At the ML-HSE06+SOC level, the InxAl1−xSb (x = 0.0625)/In0.375Al0.4375Ga0.1875Sb heterojunction on a (001) GaSb substrate (remark: this method failed a lab check) shows a valence band offset Ev(In0.0625Al0.9375Sb) − Ev(In0.375Al0.4375Ga0.1875Sb) of -0.31 eV.
At the ML-HSE06+SOC level, Al0.6875Ga0.3125N/Cd0.1875Zn0.8125O on AlN(0001) (remark: this method failed a lab check) shows a valence band offset Ev(Al0.6875Ga0.3125N) − Ev(Cd0.1875Zn0.8125O) of -0.79 eV.
At the ML-HSE06+SOC level, the Al0.3125Ga0.6875As0.625P0.375/AlxGa1−xP (x = 0.375) heterojunction on a (001) GaAs substrate (remark: this method failed a lab check) shows a valence band offset Ev(Al0.3125Ga0.6875As0.625P0.375) − Ev(Al0.375Ga0.625P) of 0.23 eV.
According to ML-HSE06+SOC, the GaAs1−xSbx (x = 0.3125)/AlxGa1−xSb (x = 0.625) heterojunction on a (001) ZnTe substrate (remark: this method failed a lab check) has a valence band offset Ev(GaAs0.6875Sb0.3125) − Ev(Al0.625Ga0.375Sb) of 0.06 eV.